According to ML-r2SCAN meta-GGA, Ta2TiVC4 (P-6m2) has a bulk modulus B0 of 295 GPa. At the ML-r2SCAN+rVV10 level, Ba5SbSe5 (C2/m) shows a bulk modulus B0 of 35.9 GPa. At the ML-r2SCAN meta-GGA level, Ni3ZnLa2Sb4 (P-4m2) shows a predicted band-gap energy of 0.00 eV. According to ML-r2SCAN+rVV10, Si2H7ClN4S (C2) has a conduction-band effective mass of 0.76 m₀. At the ML-r2SCAN+rVV10 level, amorphous W–Si–O–N (23.7 at.% W, 7.5 at.% Si, 34.4 at.% O and 34.4 at.% N) (remark: a learned potential made the glass) shows a ρ of 7.28 g/cm^3. At the ML-r2SCAN+U level, Cr3DyBa2O7 (Pmmm) (remark: without LO-TO splitting) shows a highest phonon wavenumber at q = 0 (without LO–TO splitting) of 635 1/cm. At the ML-HSE06 + SOC level, an In0.0625Al0.25Ga0.6875As/In0.125Ga0.875As heterostructure grown on In0.875Al0.125P(110) (remark: this method failed a lab check) shows a valence band discontinuity ΔEv (positive if higher in the first layer) of -0.12 eV. According to ML-r2SCAN+rVV10, a SnTe (110) [Fm-3m]/SrBi2O4 (100) [C2/m] junction (remark: this method failed a lab check) has a separation work of 0.31 J/m². According to ML-r2SCAN meta-GGA, amorphous BN (atomic ratio B:N = 89:11, ρ = 2.238 g/cm³) (remark: a learned potential made the glass) has a static relative permittivity of 14.3. At the ML-r2SCAN meta-GGA level, Si2GeRu6(11-20) surface (P321) shows a work function φ of 4.68 eV. At the ML-r2SCAN meta-GGA level, PuTiNa2S6 (Imm2) shows a hole effective mass mh* of 1.56 m₀. At the ML model of a learned potential level, amorphous Al–Si–O–N (22.4 at.% Al, 18.3 at.% Si, 37.3 at.% O and 21.9 at.% N) shows a ρ of 2.84 g/cm^3. At the ML-r2SCAN meta-GGA level, La3Cr2P (Cmcm) shows a ΔHf of -0.47 eV/atom. At the ML-DD-RSH-CAM level, the K_Cs defect in SnPuCsTe3 (P21/m) (remark: further charges may be stable) shows an E(0/-) - E_VBM of 1.15 eV. According to ML-HSE06 hybrid DFT, Li4NiGeO6 (C2) has a predicted band-gap energy of 3.25 eV. At the ML-r2SCAN with hybrid band edges level, amorphous Ti0.7Nb0.3O2 on GaN (remark: a learned potential made the glass; this method failed a lab check) shows a conduction-band offset ΔEc (insulator relative to the semiconductor) of 0.65 eV. According to ML-r2SCAN+rVV10, amorphous Zn92H8 at 2.555 g/cm³ (remark: a learned potential made the glass) has an elastic modulus (E) of 103 GPa. At the ML-r2SCAN+rVV10 level, amorphous B–Si–Ba–O (19.3 at.% B, 11.4 at.% Si, 8.7 at.% Ba and 60.6 at.% O) (remark: a learned potential made the glass) shows a ρ of 3.18 g/cm^3. At the ML-r2SCAN+rVV10 level, PuB4N2F11 (I4) shows a shear elastic modulus of 14.3 GPa. At the ML-r2SCAN meta-GGA level, the (101) surface of Hf4Ge3SiO16 (P-42m) shows a surface energy of 1.53 J/m². According to ML-RPBE, Ga2Mo(100) surface (Fddd) has an energy of carbon adsorption with the revised Perdew–Burke–Ernzerhof (RPBE) functional of 2.20 eV. According to ML-HSE06 hybrid DFT, Ac2NiOsO8 (P-1) has an optical dielectric constant of 6.46. At the ML-r2SCAN+rVV10 level, InScBeS4(110) surface (P4122) shows an IP of 6.29 eV. At the ML-HSE06 hybrid DFT level, GaRbGe4Se10 (I-4) shows an optical dielectric constant of 4.79.